Estimated by a model fitted to DFT

silicon-I, pair made of the vanadium interstitial and the iron interstitial by estimated HSE06 → binding energy (positive if they attract) (between neutral defects) 0.74 eV
monoclinic ZrO2, Ga_Zr-Zn_Zr complex by ML-HSE06 → reaction energy gain for Ga_Zr(-1) + Zn_Zr(-2) → Ga_Zr–Zn_Zr(-3) -0.09 eV
α-Al2O3, first-neighbour pair formed by the Te-on-O substitution and Cu at an interstitial site by surrogate HSE06 → binding energy (positive if they attract) (Te_O(+2) + Cu_i(+2) → Te_O–Cu_i(+4)) -0.74 eV
w-AlN, K replacing an Al atom next to substitutional Ti on the Al sublattice by ML-estimated HSE06 → binding energy of the +1 complex 0.66 eV
monoclinic HfO2, In atom occupying a Hf site next to Te substituting for O by surrogate HSE06 → stabilization energy of the pair in In_Hf(+1) + Te_O(+6) → In_Hf–Te_O(+7) 2.04 eV
4H-SiC, Hf on Si's site next to Mg on Si's site by ML-HSE06 → binding energy (positive if they attract) (between neutral defects) 0.08 eV
wurtzite GaN, germanium atom occupying a gallium site next to hafnium substituting for gallium by surrogate HSE06 → binding energy (positive if they attract) (between neutral defects) -0.43 eV
α-quartz SiO2 [P3221], P_O-S_O pair by ML-estimated HSE06 → binding energy when E_F lies at the valence band's top 0.83 eV
wurtzite ZnO, nearest-neighbour pair of the Cl_O substitutional defect and the N interstitial by ML-predicted HSE06 → binding energy (positive if they attract) (Fermi level at the valence band's top) -1.44 eV
rutile SnO2, complex of Sn-site Ga and interstitial vanadium by ML-HSE → binding energy (positive if they attract) (Fermi level at mid-gap) 2.02 eV
anatase TiO2, Na replacing a Ti atom next to interstitial H by ML-estimated HSE06 → binding energy (attraction positive) for Na_Ti(-3) + H_i(+1) → Na_Ti–H_i(-2) 0.47 eV
Hf0.5Zr0.5O2 in hafnia's polar orthorhombic form, with Hf and Zr in alternate (001) planes, complex of silver at a hafnium site and substitutional copper on the zirconium sublattice by estimated HSE06 → pair binding energy at total charge -3 0.62 eV
rutile GeO2, 1NN complex of substitutional F on the O site with Cu on the Ge sublattice by ML-HSE06 → charge-conserving binding energy for Cu_Ge(-2) + F_O(+1) → Cu_Ge–F_O(-1) 1.62 eV
zinc-blende SiGe, complex of a Bi_Ge substitution and a W_Ge substitution, an ordered alloy by estimated HSE06 → binding energy of the neutral pair 0.24 eV
h-BN [P63/mmc], nearest-neighbor pair of substitutional indium on the boron sublattice and carbon substituting for nitrogen by ML-estimated HSE06 → binding energy (attraction positive) for C_N(0) + In_B(+1) → C_N–In_B(+1) 1.27 eV
In0.5Ga0.5As, with In and Ga in alternate (001) planes (the real alloy is mostly random), carbon in place of one arsenic atom paired with yttrium on the gallium site by ML-predicted HSE06 → binding energy (positive if they attract) (Fermi level at the conduction band's bottom) 0.31 eV
beta-Ga2O3 [C2/m], F at an O site next to a Si atom occupying an O site by ML-estimated HSE06 → binding energy (Fermi level at the conduction band's bottom) 1.34 eV
MgO [Fm-3m], complex of tellurium replacing an oxygen atom and a beryllium atom at an interstitial site by ML-HSE06 → binding energy associated with Te_O(+2) + Be_i(+2) → Te_O–Be_i(+4) -0.94 eV
bixbyite In2O3 [Ia-3], nearest-neighbour configuration of one S atom in place of a host O atom and substitutional Ag on the In site by estimated HSE06 → binding energy of the complex formed via Ag_In(-2) + S_O(0) → Ag_In–S_O(-2) 0.74 eV
InGaZnO4 [P2/m], Sn occupying one In site directly beside the P-on-O substitution, an ordered alloy by estimated HSE06 → reaction energy gain for P_O(+3) + Sn_In(+1) → P_O–Sn_In(+4) -1.02 eV
sinoite (Si2N2O), extra, interstitial carbon atom next to a lithium interstitial by ML-HSE06 → binding energy of the +2 complex -0.53 eV